The following values are all machine-learning estimates of the named functional's results, rather than calculations or measurements. Some random noise has been added.

We consider Rh(111) on IrO2(110) (rutile structure) with 6.7 atoms/nm² of H where the two meet (remark: this method has passed no lab check, and failed one on pairs that react), for which the ML-predicted r2SCAN+rVV10 relaxed separation work is 1.52 J/m2.
ML-predicted r2SCAN+rVV10 interfacial work of separation for an interface holding a sheet density of 4.9e14 Cr atoms per cm² between Au(001) and CoSi(110) (FeSi structure) (remark: this method has passed no lab check, and failed one on pairs that react): 2.7 J/m².
We report the ML-predicted r2SCAN interfacial work of separation for the Sn(100)/Pd2Si(11-21) (Fe2P structure) interface with Cl at 10.4 atoms per nm² (remark: not checked against measurements) as 0.5 J/m².
At the ML-predicted r2SCAN+rVV10 level, the relaxed separation work for the Cr(110)/matlockite-type LaOBr(001) stack with F at 0.88 monolayer coverage between the layers (remark: this method failed a lab check: a work of adhesion's change between two substrates) is 0.4 J/m².
